According to ML-HSE06, CsHS2O6F2 (C2/c) has a predicted electronic band gap of 7.89 eV. At the ML-r2SCAN+rVV10 level, the Y2BiO2(101) (I4/mmm)/BaTe(100) (Fm-3m) interface, lattice match 2 (remark: this method failed a lab check) shows a work of separation per unit area of 0.66 J/m². According to ML-r2SCAN+rVV10, Sc4Si3 (I-43d, #220) has a rigidity modulus of 61 GPa. According to ML-r²SCAN, Ni4PdPt3 (201) (P4mm, #99) has a surface formation energy of 1.87 J/m². According to ML-HSE06 on a learned potential's paths, Zn diffusing interstitially in Zn4TeS3 (P-43m, #215) (ion charge: 2, path: the easiest) has a diffusion energy barrier of 0.49 eV. At the ML-r²SCAN level, Mg6RhIn (R-3m, #166) shows a rigidity modulus of 25.5 GPa. At the ML-r²SCAN level, largely disordered ZnTi in contact with a-Al2O3 (remark: a learned potential made the glass) shows a work per unit area to separate the interface without relaxation of 2.97 J/m². At the ML-r²SCAN level, ScPd3 (Pm-3m, #221) shows a rigidity modulus of 62 GPa.